Learned estimates of DFT results for materials that may not exist.

At the ML-r²SCAN level, the a-SiO2/a-HfO2 heterostructure with a ternary oxide interlayer of 50 cation% B and 50 cation% Be (remark: a learned potential made the glass; this method failed a lab check; the HfO2 is largely crystalline) shows a shift in threshold voltage of 0.005 V. According to ML-r²SCAN, Ba2Al2ZnMoN6 in Pmn21, no. 31 has a static k value of 15.9. According to ML-r2SCAN+U, Mg2Cr2O7 in P-1 has an E_f of -2.28 eV atom⁻¹. At the ML-HSE level, C on P's site in CdGeP2 in I-42d (remark: further charges may be stable) shows a (-/0) defect level above the top of the valence band of 0.02 eV. According to ML-r²SCAN, MnIr2Ga4 in P43, no. 78 has a modulus of rigidity of 58 GPa. According to ML-r2SCAN+rVV10, half-Heusler ZrCoAs (temperature: 300) has an isotope-pure κph at T = 300 K, averaged over directions (BTE, r2SCAN) of 26.1 W/m-K. At the ML-r²SCAN level, a-Zn0.58Ga0.28Zr0.1In0.04O1.26 (remark: a learned potential made the glass) shows a DC dielectric constant of 13.8. At the ML-r2SCAN+rVV10 level, Ge12H11F3O4 in P21, no. 4 shows an electron effective mass m* of 1.35 mₑ. At the ML-r²SCAN level, V4Cr3Rh in P4/mmm, no. 123 shows a bulk modulus B0 of 144 GPa. At the ML-r2SCAN with HSE06's shift level, a-Si0.79P0.12Al0.09O2.02 (remark: a learned potential made the glass; this method failed a lab check) shows an estimated Tauc gap of 7.61 eV. At the ML model of a dielectric-dependent hybrid+SOC level, the junction between NaNbO3 and SrZrO3, pseudomorphic on LaGaO3(001) (remark: this method failed a lab check) shows a conduction band lineup (SrZrO3 measured from NaNbO3) of 2.17 eV. At the ML-r²SCAN level, Cu and Sb on each other's sites in Cu3SbSe4 in I-42m (charge: 0) shows a formation energy of a pair of neighbouring anti-site defects of 1.37 eV.